## Ca6Sb2AsP (P21/c), C on Sb's site
ML-r²SCAN+rVV10 with HSE06 band edges results
remark: further charges may be stable
charge-state transition level (0/-1) referenced to the VBM: 0.9 eV

## tetragonal TbPO4, N substituting for O (N_O)
ML-r²SCAN with HSE06 band edges results
remark: further charges may be stable; 4f levels left out
charge-state transition level (0/-1) referenced to the VBM: 2.9 eV

## AlGaSr2Se5 (Cmc2_1, orthorhombic), Pt substituting for Ga (Pt_Ga)
ML-DFT-HSE06 results
remark: further charges may be stable
charge-state transition level (0/-1) referenced to the VBM: 1.2 eV

## orthorhombic ZrPbO3, Nb substituting for Zr (Nb_Zr)
ML-r²SCAN with HSE06 band edges results
remark: further charges may be stable
charge-state transition level (0/-1) referenced to the VBM: 3.5 eV

## β-TeO3, Ta substituting for Te (Ta_Te)
ML-DFT-HSE06 results
remark: further charges may be stable
charge-state transition level (0/-1) referenced to the VBM: 0.9 eV

## X1 phase Y2SiO5, Al substituting for Si (Al_Si)
ML-DFT-HSE06 results
remark: further charges may be stable
charge-state transition level (0/-1) referenced to the VBM: 0.9 eV

## InAgO2 (R-3m, rhombohedral), Sn substituting for In (Sn_In)
ML-DD-RSH-CAM results
remark: further charges may be stable
charge-state transition level (0/-1) referenced to the VBM: 2.8 eV

## Cu2NaAsS4 (P1, triclinic), Cr substituting for Cu (Cr_Cu)
ML-DFT-HSE06 results
remark: further charges may be stable
charge-state transition level (0/-1) referenced to the VBM: 1.5 eV

## YSr2SbO6 (P2_1/c, monoclinic), Sn substituting for Sb (Sn_Sb)
ML-DFT-HSE06 results
remark: further charges may be stable
charge-state transition level (0/-1) referenced to the VBM: 0.8 eV

## HfBa2S4 (P2_1/m, monoclinic), Fe substituting for Ba (Fe_Ba)
ML-DD-RSH-CAM results
remark: further charges may be stable
charge-state transition level (0/-1) referenced to the VBM: 3.4 eV

## RhZn2AgS4 (I-42m, tetragonal), N substituting for S (N_S)
ML-DFT-HSE06 results
remark: further charges may be stable
charge-state transition level (0/-1) referenced to the VBM: 0.5 eV

## Ga2Ca5As6 (Pbam, orthorhombic), C substituting for As (C_As)
ML-r²SCAN with HSE06 band edges results
remark: further charges may be stable
charge-state transition level (0/-1) referenced to the VBM: 0.2 eV

## Bi14S16(SeS4)5 (C2), P on S's site
ML-r²SCAN with HSE06 band edges results
remark: further charges may be stable
charge-state transition level (0/-1) referenced to the VBM: 0.4 eV

## AgAlTe2 (I-42d), Zn on Al's site
ML-r²SCAN+rVV10 with HSE06 band edges results
remark: further charges may be stable
charge-state transition level (0/-1) referenced to the VBM: 0.1 eV

## MnTiVO4 (P4122), interstitial O
ML-r²SCAN with HSE06 band edges results
remark: further charges may be stable
charge-state transition level (0/-1) referenced to the VBM: 1.2 eV

## BaBeTe2 (C2/c), Te vacancy
ML-r²SCAN+rVV10 with HSE06 band edges results
remark: further charges may be stable
charge-state transition level (0/-1) referenced to the VBM: 2.0 eV